Approximate values from a learned model for materials that may not exist:

formula & method & remark & result \\
\hline
InAs/In$_{0.6875}$Al$_{0.125}$Ga$_{0.1875}$Sb heterojunction on Zn$_{0.125}$Cd$_{0.875}$Te(001) & ML-HSE06 with spin–orbit coupling & this method failed a lab check & E$_{v}$(InAs) - E$_{v}$(In$_{0.6875}$Al$_{0.125}$Ga$_{0.1875}$Sb) -0.30 eV \\
Co(0001) on TiAl-ended Ti3AlC(001) (antiperovskite structure) & ML-r²SCAN+rVV10 & this method failed a lab check & interfacial cleavage energy 3.67 J/m^2 \\